All values below are estimates from a machine-learned model of what the named method would give, not calculations or measurements. Some random noise has been added.

Turning to the Cl_i–Ti_i center in 2H-tungsten diselenide, the surrogate HSE06 pairing energy (positive means attraction) for neutral defects amounts to about 1.7 eV.
Question: For a defect pair of substitutional Fe on the Mg site and Mn in an interstitial position in rock salt MgO, what is the binding energy (positive if they attract) (between neutral defects) in surrogate HSE06? Answer: 3.5 eV.
For a zinc–antimony defect pair (Zn_i–Sb_O) in tetragonal strontium titanate (I4/mcm), the Eb (neutral defects, energy cost of separating the pair) expected from surrogate HSE06 is 3.02 eV.
At the surrogate HSE06 level, the complex binding energy (neutral pair from neutral constituents, > 0 is attractive) for a N_i-Br_Se pair in zincblende ZnSe is 1.9 eV.
Note that the surrogate HSE06 pairing energy (neutral pair from neutral constituents, positive if bound) for the (Pt_{i} + Na_{i}) complex in α-quartz GeO2 (P3_121) is about 1.8 eV.
Checked the surrogate HSE06 binding energy (positive if they attract) (between neutral defects) for a Ga–Pd defect pair (Ga_Zn–Pd_i) in zinc-blende ZnSe and got about 0.9 eV.
For a system consisting of C on O's site next to interstitial F in HfZrO4 (Pc, an ordered alloy), the surrogate HSE06 association energy for neutral defects (positive means attraction) is 1.5 eV.
Method: surrogate HSE06; property: binding energy Eb (energy released on pairing) for neutral defects; structure: the (Cr_i–Bi_O) defect complex in baddeleyite (zirconium dioxide); value: 2.4 eV.
For the binding energy (positive if they attract) (between neutral defects) for a boron interstitial defect paired with a niobium-on-zirconium substitution in monoclinic zirconia, the surrogate HSE06 value is 0.5 eV.
Applied to Hf incorporated on the Al sublattice adjacent to Ni incorporated on the Al sublattice in theta-alumina, surrogate HSE06 gives the E_b for neutral defects (positive = bound) as 0.7 eV.
For substitutional Re on the Sn site next to the O vacancy in cassiterite (SnO2), surrogate HSE06 gives the binding energy E_b (positive if bound) for neutral defects as 0.9 eV.
For reference, the surrogate HSE06 binding energy (positive if they attract) (between neutral defects) for a defect pair of a vanadium interstitial defect and substitutional bismuth on the calcium site in cubic calcium fluoride is about 0.0 eV.
The surrogate HSE06 value of the pair binding energy for neutral pair from neutral constituents (> 0 is attractive) for the Ti–C complex (Ti_i–C_N) in h-boron nitride (P6_3/mmc, No. 194) is 4.27 eV.
